Properties predicted by machine learning for possibly hypothetical materials

When hexagonal Re (0001)/monoclinic MoTe2 (001) is calculated with ML-r²SCAN+rVV10, the contact potential is 0.2 eV. When rhombohedral LiPb (11-20)/hexagonal YSi2 (10-10) is calculated with ML-r²SCAN+rVV10, the contact potential is -0.8 eV. When tetragonal TaRu (101)/cubic YB6 (111), fit 2 is calculated with ML-r²SCAN+rVV10, the contact potential is 0.5 eV. We ran ML-r²SCAN+rVV10 on trigonal Co2AlSi2 (0001)/MgCu2-type YNi2 (111) and found that its contact potential is 1.5 eV. We ran ML-r²SCAN+rVV10 on MAX-phase Ti2GaN (0001)/cubic ZrC (100) and found that its contact potential is 0.9 eV. We ran ML-r²SCAN+rVV10 on cubic TaC (100)/413 MAX phase AlTi4N3 (0001) and found that its contact potential is -1.3 eV. We ran ML-r²SCAN+rVV10 on I4/mmm ZrH2(101) on P4/mmm BaNb7O9(001) and found that its contact potential is 0.7 eV. When CsCl-type ErMg (110)/monoclinic Ni3Sn4 (20-1), fit 2 is calculated with ML-r²SCAN+rVV10, the contact potential is -0.6 eV. We ran ML-r²SCAN+rVV10 on Fdd2 Y3Ge5(011) on Cmcm ScGe2(010) and found that its contact potential is -0.7 eV. We ran ML-r²SCAN+rVV10 on CaF2-type NiSi2 (111)/cubic PtAl (100) and found that its contact potential is 0.0 eV. When Fm-3m NdSb(100) on Pa-3 PdAs2(110) is calculated with ML-r²SCAN+rVV10, the contact potential is -0.8 eV. When orthorhombic RuB2 (100)/orthorhombic Mo2C (101) is calculated with ML-r²SCAN+rVV10, the contact potential is 1.0 eV. When face-centered cubic Al (100)/face-centered cubic Au (111) is calculated with ML-r²SCAN+rVV10, the contact potential is -1.0 eV. When fcc Cu (111)/TiSi2 (111) (Fddd) is calculated with ML-r²SCAN+rVV10, the contact potential is 0.3 eV. We ran ML-r²SCAN+rVV10 on bct In (001)/pyrite-type PdAs2 (110) and found that its contact potential is -0.8 eV. When face-centered cubic Rh (111)/D8m W5Si3 (101), fit 2 is calculated with ML-r²SCAN+rVV10, the contact potential is 0.5 eV.